These calculated values have been blurred a little, so none is exact

| crystal | space group | case | theory | remark | result |
|---|---|---|---|---|---|
| hexagonal GaN | - | P occupying one N site as a nearest neighbour of a single C atom replacing Ga | approximate HSE06 | C_Ga–P_N(+5) may not be converged; C_Ga–P_N can rearrange into a lower defect | complex binding energy for total charge +5 2.4 eV |
| monoclinic ZrO2 | - | carbon in place of one oxygen atom paired with a vacancy on the oxygen site | approximate HSE06 | - | binding energy (positive if they attract) (C_O(-2) + v_O(+2) → C_O–v_O(0)) 2.21 eV |
| alpha-quartz SiO2 | - | Ge on Si's site next to interstitial H | approximate HSE06 | - | complex binding energy for total charge +1 0.18 eV |
| Hf0.5Zr0.5O2 in hafnia's polar orthorhombic form, with Hf and Zr in alternate (001) planes | - | F_O-V_O pair | approximate HSE06 | - | binding energy (positive if they attract) (F_O(+1) + v_O(0) → F_O–v_O(+1)) 0.16 eV |
| 4H-SiC | - | B_C-P_Si pair | approximate HSE06 | - | binding energy (positive if they attract) (Fermi level at the conduction band's bottom) 1.17 eV |
| monoclinic HfO2 | P21/c | S on the O sublattice directly beside substitutional Sc on the Hf site | approximate HSE06 | a level of S_O–Sc_Hf may be missing | binding energy (positive if they attract) (S_O(+2) + Sc_Hf(-1) → S_O–Sc_Hf(+1)) 0.97 eV |
| diamond cubic Si | - | Sn on Si's site next to interstitial N | approximate HSE06 | - | binding energy (positive if they attract) (Fermi level at mid-gap) 0.4 eV |
| C | Fd-3m | H at an interstitial site directly beside an extra C atom between lattice sites | approximate HSE06 | - | binding energy when E_F lies at the valence band's top 2.27 eV |